ML-DFT (r2SCAN) predicts that strontium hydroxyfluoride in Pnma, No. 62 has an estimated VBM–CBM gap of 5.36 eV.
ML-hybrid DFT (HSE06) gives an oxygen monovacancy (V_{O}) in magnesium dititanate in Cmcm, No. 63 (remark: further charges may be stable) an ε(+1/0) − Ev of 4.23 eV.
ML-r²SCAN+rVV10 gives RuAl(110) deposited on TaN(11−20) (ε-TaN type) (remark: this method failed a lab check) a work of separation of 2.90 J/m^2.
ML-DFT (r2SCAN) gives BMoCN4 in Cm an estimated VBM–CBM gap of 0.15 eV.
ML-r²SCAN+rVV10 predicts that Ge–As–Se–S glass (22 at.% Ge, 16 at.% As, 42 at.% Se and 20 at.% S) (remark: a learned potential made the glass) has an elastic modulus of 15.8 GPa.
ML-DFT (r2SCAN) predicts that the (012) surface plane of ordered RbTe₀.₅S₁.₅ in P2₁/c, No. 14 has a γ_surf of 0.16 J/m^2.
ML-r²SCAN+D4 gives Al1 Au1 Ge1 Se4 in I-4, No. 82 a bulk modulus of 41.4 GPa.
ML-r²SCAN+rVV10 predicts that double-layer WSe₂ (remark: this method failed a lab check) has a work of separation of 0.350 J/m^2.
ML-DFT (r2SCAN) gives C2H6MgO6 in P21/c a hole effective mass of 10.6 mₑ.
ML-r²SCAN+rVV10 with HSE06 band edges predicts that a film of Pt₃Ge(211) on hexagonal CdSe(11-20) (remark: this method failed a lab check) has a Schottky barrier height for electrons of 0.15 eV.
ML-DFT (r2SCAN) gives CrTcHg4O8 in P1 an optical permittivity ε_opt of 6.32.
ML-DFT (r2SCAN) gives the (121) surface of Mg8(NH2)3(OH)2F11 in Pm a γ_surf of 0.61 J/m^2.
ML-r²SCAN with HSE06's shift predicts that Si-Te-Sr-O-N glass (cation ratio Si:Te:Sr = 78:13:9, N/(N+O) = 0.43) (remark: a learned potential made the glass; this method failed a lab check) has an estimated Tauc bandgap Eg of 3.95 eV.
ML-DFT (r2SCAN) gives rhodium trifluoride in R-3c, No. 167 a static dielectric constant ε0 of 6.22.
ML-DFT (r2SCAN) gives a NbRh/ZnTe(001) Schottky contact an interface energy of 0.87 J/m^2.
ML-r²SCAN with HSE06 band edges predicts that V3Ir on AlGaN2(0001) (remark: this method failed a lab check) has a Schottky barrier height for electrons of 0.92 eV.
ML-DFT (r2SCAN) gives Ta dissolved in Al at 750 K a free energy change per solute atom on segregation from the bulk to grain boundaries of -0.31 eV.
ML-DFT (r2SCAN) predicts that Fe1 Mg1 Ni1 Sc1 in P4mm, No. 99 has a ΔEf of -0.07 eV/atom.
ML-r²SCAN with HSE06 band edges predicts that Ti2In5 on InGaAs2(001) (remark: this method failed a lab check) has a Schottky barrier height for electrons of -0.12 eV.
ML-DFT (r2SCAN) gives Mn1 S2 Zn1 in P3m1, No. 156 an estimated VBM–CBM gap of 2.37 eV.
ML-r²SCAN+rVV10 gives I12 Li3 Na1 Zr2 in C2/m, No. 12 an electron effective mass m* of 2.41 mₑ.
ML-hybrid DFT (HSE06) gives SiLaOx glass (Si:La = 54:46) (remark: a learned potential made the glass) an estimated band gap Eg including band-tail states of 5.76 eV.
ML-r²SCAN+rVV10 with HSE06 band edges gives a rhombohedral Al₂O₃(0001)/AgGaTe₂(101) heterostructure a VBM of Al₂O₃ relative to AgGaTe₂ of -2.62 eV.
ML-RPBE predicts that the (151) surface plane of B2 Cu1 Ti2 in Cmmm, No. 65 has a RPBE-calculated hydrogen adsorption energy ΔE_H* of -0.84 eV.